formula; space group; case; method; remark; result
La2O3(0001)/Co(0001) interface; -; -; ML-r²SCAN+rVV10 with HSE06 band edges; -; Schottky barrier height for electrons 1.95 eV
BiInLiBSe5; P-1; -; ML-HSE06 with spin-orbit coupling where it matters, averaged at 300 K, over all directions; -; average effective mass of holes with the HSE06 hybrid functional 0.88 m_0
InSbO4; P2/c; at 300 K; ML-r²SCAN; -; isotope-pure lattice thermal conductivity (LTC) 17.0 W/m·K
tetragonal ScVO4(101)/cubic SrTiO3(100); -; -; ML-r²SCAN+rVV10; this method failed a lab check; separation work 1.30 J/m²
Zn7MnSe6Cl4; P21; -; ML-r²SCAN+rVV10; -; predicted VBM–CBM gap 2.26 eV
Y4C2BiS; P-6m2; -; ML-r²SCAN; -; ωp 3.18 eV
TaV on amorphous HfO2; -; -; ML-r²SCAN; a learned potential made the glass; rigid work of separation 3.52 J/m²
P-62m SrAs(10-10) on P21/c Bi2O3(10-1); -; -; ML-r²SCAN+rVV10; this method failed a lab check; separation work 1.17 J/m²